According to ML-r²SCAN+rVV10 with HSE06 band edges, the 1L-MoS2/zirconium carbide (100) interface (remark: this method failed a lab check) has an electron barrier of 0.17 eV.
At the ML-r²SCAN+rVV10 with HSE06 band edges level, monolayer PtSe2 on Al(110) (remark: this method failed a lab check) shows an electron barrier of 0.86 eV.
According to ML-r²SCAN+rVV10 with HSE06 band edges, the 1L-SnS2/CuZn(110) interface (remark: this method failed a lab check) has an electron barrier of 0.66 eV.
According to ML-r²SCAN+rVV10 with HSE06 band edges, the 1L-BiOCl/gold(110) interface (remark: this method failed a lab check) has an electron barrier of -0.09 eV.
According to ML-r²SCAN+rVV10 with HSE06 band edges, the 1L-HfSe2/zirconium(0001) interface (remark: this method failed a lab check) has an electron barrier of 0.23 eV.
At the ML-r²SCAN+rVV10 with HSE06 band edges level, the 1L-MoTe2/palladium(111) interface (remark: this method failed a lab check) shows an electron barrier of 0.87 eV.
At the ML-r²SCAN+rVV10 with HSE06 band edges level, the 1L-antimonene/tantalum nitride (100) interface (remark: this method failed a lab check) shows an electron barrier of 0.77 eV.
At the ML-r²SCAN+rVV10 with HSE06 band edges level, the 1L-MoS2/tantalum(110) interface (remark: this method failed a lab check) shows an electron barrier of 0.88 eV.
At the ML-r²SCAN+rVV10 with HSE06 band edges level, the 1L-InSe/Pt3Sn(111) interface (remark: this method failed a lab check) shows an electron barrier of 0.63 eV.
At the ML-r²SCAN+rVV10 with HSE06 band edges level, the 1L-MoSi2N4/niobium(110) interface (remark: this method failed a lab check) shows an electron barrier of 0.06 eV.
At the ML-r²SCAN+rVV10 with HSE06 band edges level, the 1L-WS2/nickel disilicide (110) interface (remark: this method failed a lab check) shows an electron barrier of 1.01 eV.
At the ML-r²SCAN+rVV10 with HSE06 band edges level, the 1L-BiOBr/gold(110) interface (remark: this method failed a lab check) shows an electron barrier of -0.28 eV.
At the ML-r²SCAN+rVV10 with HSE06 band edges level, the 1L-Bi2Se3/iridium(100) interface (remark: this method failed a lab check) shows an electron barrier of -0.50 eV.
According to ML-r²SCAN+rVV10 with HSE06 band edges, the 1L-WSi2N4/tin(100) interface (remark: this method failed a lab check) has an electron barrier of 1.08 eV.
According to ML-r²SCAN+rVV10 with HSE06 band edges, the 1L-GeS/aluminum(111) interface (remark: this method failed a lab check) has an electron barrier of 0.90 eV.
According to ML-r²SCAN+rVV10 with HSE06 band edges, the 1L-WS2/cobalt disilicide (111) interface (remark: this method failed a lab check) has an electron barrier of 1.32 eV.